These calculated values have been blurred a little, so none is exact

3C-SiC, complex formed by oxygen replacing carbon and a vacancy on the carbon sublattice by approximate HSE06 → ε(+1/+2) − Ev 1.14 eV